Compound	Symmetry	System	Theory	Remark	Result
Fm-3m TbAs(100) on P-4m2 InGaAs2(112) [zincblende (110)]	-	-	ML-r2SCAN+rVV10 with HSE06 band edges	this method failed a lab check; 4f levels left out	electron barrier 0.17 eV
MnIrPt6	C2/m	-	ML-r²SCAN	-	energy of formation -0.20 eV per atom
ordered Zr0.5Ti0.5O2	I4_1md	(100) face, from the bulk band edges	ML-HSE	-	ionization potential 8.26 eV
CoNa6S4	P6_3mc	(10-13) face, from the bulk band edges	ML-HSE	-	ionization potential 4.00 eV
NaPSeS2	Immm	-	ML-r2SCAN+rVV10	-	hole mass 1.13 m_e
Mn8V2Cu4Ge3Pd	C2/c	-	ML-r²SCAN	-	predicted band gap 0.00 eV
TlRbH2Cl4	I422	-	ML-r2SCAN+rVV10	-	mean electron mass 0.70 electron masses
SnTi2O6	P-31m	Te substitutional on Sn (Te_Sn)	an ML model of the study of a defect (r2SCAN, against HSE06's band edges)	further charges may be stable	defect's formation energy in mid-gap, under the growth that favours it -0.53 eV
Zr2Cd2Co3Cu36	I4/mmm	-	ML-GGA-PBEsol	-	predicted band gap 0.00 eV
junction between InP and InN on a (001) InP substrate	-	-	ML-HSE06+SOC	this method failed a lab check	hole barrier from the first layer into the second -0.33 eV
single-layer SnSe2/TaSe2	-	-	ML-r2SCAN+rVV10 with HSE06 band edges	this method failed a lab check	electron barrier 0.52 eV
FeSb2	Fm-3m	(311) face	ML-r²SCAN	-	work function 4.50 eV
La4AgN	Pmmn	(001) surface	ML-r²SCAN	-	surface energy 0.74 J/m²
Sr2PN3	Cc	-	ML-r²SCAN	-	energy of formation -1.15 eV per atom
Ca27Po2S25	R-3	(3-2-12) face, from the bulk band edges	ML-HSE	-	ionization potential 4.46 eV
Al8Pt3La3	C2/m	(001) face	an ML model of the study of adsorption in HSE06+D4 (starting from r2SCAN's structures)	-	adsorption energy of H by HSE06+D4 -0.71 eV
Na2Se3	Cmc2_1	-	ML-DD-r2SCANH	-	predicted band gap 1.66 eV
Pt3Ru3Ni	Pnma	-	ML-r²SCAN	-	predicted band gap 0.00 eV
Pb(001) deposited on TiO2(101) (anatase type)	-	-	ML-r2SCAN+rVV10 with HSE06 band edges	-	electron barrier 0.18 eV
Al4ZrThCaSrO12	P2_1	for T = 300 K	ML-r²SCAN	-	isotopically pure lattice thermal conductivity 2.55 W/(m K)
Zr12CdCa7O32	Cm	(010) face	an ML model of the study of adsorption in HSE06+D4 (starting from r2SCAN's structures)	-	adsorption energy of OH by HSE06+D4 0.92 eV
tetragonal SrGa4(101) deposited on cubic GeTe(100), lattice match 3	-	-	ML-r2SCAN+rVV10	this method failed a lab check	work of separation 1.11 J/m²
TlSbAs2Se6	P2_1	-	ML-r2SCAN+rVV10	-	shear modulus 9.6 GPa
Rb3AsS3	P2_13	S-site vacancy (V_S), in the growth regime where the defect forms most readily	ML-r2SCAN with HSE06 band edges	further charges may be stable	formation energy with Fermi level in mid gap 1.22 eV
Cd3As4O8	P2_1/c	-	ML-r2SCAN+rVV10	-	shear modulus 18.2 GPa
Sn2IrLa	Cmcm	-	ML-r²SCAN	-	energy of formation -0.77 eV per atom
Ga2Au6Mn	C2/m	-	ML-r²SCAN	-	energy of formation -0.14 eV per atom
K2O	Fmm2	interstitial K (K_i) diffusion, ion charge: 1, path: the easiest	ML-r2SCAN on a learned potential's paths	-	migration barrier 0.02 eV
Al3GdC3	P6_3mc	(10-10) face	ML-r²SCAN	-	ionization potential 3.74 eV
NiSr2TeO6	C2/m	-	ML-r²SCAN	-	electronic permittivity 4.05
PtBiTe	Pmma	(001) face	ML-RPBE	-	adsorption energy of H by RPBE 0.23 eV
In0.25Al0.75Sb/Al0.6875Ga0.3125As0.625Sb0.375 on GaSb(110)	-	-	ML-HSE06+SOC	this method failed a lab check	hole barrier from the first layer into the second 0.28 eV